Estimated by a model fitted to DFT

estimated r2SCAN+rVV10 predicts that Cu(110) [Fm-3m]/GdTaO4(11-1) [P2/c] (remark: this method failed a lab check: work of separation) has a work of separation of 0.94 J/m².
estimated r2SCAN+rVV10 gives NdZn(110) [Pm-3m]/RuO2(100) [P42/mnm] a work of separation of 4.15 J/m².
estimated r2SCAN+rVV10 predicts that TiB(001) [Pnma]/BaZrO3(100) [Pm-3m] (remark: this method failed a lab check: work of separation) has a work of separation of 3.29 J/m².
estimated r2SCAN+rVV10 predicts that Im-3m Cr(110) on C2/c MgGeO3(110) (remark: this method failed a lab check: work of separation) has a work of separation of 1.8 J/m².
estimated r2SCAN+rVV10 gives TbMg(100) [Pm-3m]/ZnFe2O4(100) [Fd-3m] (remark: this method failed a lab check: work of separation) a work of separation of 4.45 J/m².
estimated r2SCAN+rVV10 predicts that Zr5Al3C(0001) [P63/mcm]/Cr2AlC(0001) [P63/mmc] has a work of separation of 4.37 J/m².
estimated r2SCAN+rVV10 gives ZrTe(11-20) [P-6m2]/TaP(103) [I41md] a work of separation of 1.89 J/m².
estimated r2SCAN+rVV10 gives Mo2C(101) [Pbcn]/Mo3Si(111) [Pm-3n] a work of separation of 5.16 J/m².
estimated r2SCAN+rVV10 predicts that Nb4AlC3(0001) [P63/mmc]/InP(111)A [F-43m] (remark: this method failed a lab check: work of separation) has a work of separation of 3.06 J/m².
estimated r2SCAN+rVV10 predicts that LaRh2(111) [Fd-3m]/RhF3(01-12) [R-3c] (remark: this method failed a lab check: work of separation) has a work of separation of 3.29 J/m².
estimated r2SCAN+rVV10 gives Pm-3m YMg(110) on Fm-3m CoSi2(111) a work of separation of 3.01 J/m².
estimated r2SCAN+rVV10 gives NbAu2(10-11) [P6/mmm]/NdHg(100) [Pm-3m] a work of separation of 3 J/m².
estimated r2SCAN+rVV10 gives Ba4Sb2O(001) [I4/mmm]/LaGaO3(100) [Pnma] a work of separation of 1.06 J/m².
estimated r2SCAN+rVV10 gives Ta2B(101) [I4/mcm]/ScGe2(010) [Cmcm] a work of separation of 4.05 J/m².
estimated r2SCAN+rVV10 predicts that IrSi(010) [Pnma]/CoSn2(101) [I4/mcm] has a work of separation of 2.5 J/m².
estimated r2SCAN+rVV10 gives ZrN(100) [Fm-3m]/CuAl2(101) [I4/mcm] a work of separation of 1.79 J/m².
estimated r2SCAN+rVV10 predicts that YbSi2(10-11) [P6/mmm]/NbIr3(111) [Pm-3m] has a work of separation of 3.49 J/m².
estimated r2SCAN+rVV10 predicts that the Ti(0001)–LiTaO3(10−10) interface (remark: this method failed a lab check: a work of adhesion's change between two substrates) has a work of separation of 2.76 J/m².
estimated r2SCAN+rVV10 gives NiSb(0001) [P63/mmc]/SrCl2(110) [Fm-3m] (remark: this method failed a lab check: work of separation) a work of separation of 1.03 J/m².
estimated r2SCAN+rVV10 predicts that MoGe2(100) [Pnma]/TaB(010) [Cmcm] has a work of separation of 4.12 J/m².
estimated r2SCAN+rVV10 predicts that R-3 MgPdF6(01-12) on R-3 MgTiO3(01-12) has a work of separation of 0.91 J/m².
estimated r2SCAN+rVV10 predicts that YSi2(10-10) [P6/mmm]/AlInP2(100) [P-4m2] [zincblende (110)] (remark: this method failed a lab check: work of separation) has a work of separation of 0.95 J/m².
estimated r2SCAN+rVV10 predicts that C(110) [Fd-3m]/LaLuO3(001) [Pnma] has a work of separation of 2.53 J/m².
estimated r2SCAN+rVV10 predicts that the CuPd(110)–Ni2Si(210) interface (remark: this method has passed no lab check, and failed one on pairs that react) has a work of separation of 3.8 J/m².